Approximate values from a learned model for possibly hypothetical materials:

Mn₅Ti(VO₄)₆ [P1] | ML-r²SCAN+U | electron effective mass: 4.5 m0
CaBr₂ [P-3m1] | ML-r²SCAN+rVV10 | electron effective mass: 0.81 m0
BaZnSe₂ [P6₃22] | ML-r2SCAN | electron effective mass: 0.28 m0
NaTlRa₂O₄ [I4/mmm] | ML-r2SCAN | electron effective mass: 0.36 m0
Sr₂BiV₃O₁₁ [P2₁/c] | ML-r2SCAN | electron effective mass: 5.7 m0
BaPb4Cl10 [R-3m] | ML-r²SCAN+rVV10 | electron effective mass: 0.74 m0
Y₃V₇Ni₂O₂₄ [P-1] | ML-r2SCAN | electron effective mass: 9.9 m0
Sc₂SiO₅ [P2₁/c] | ML-r2SCAN | electron effective mass: 5.1 m0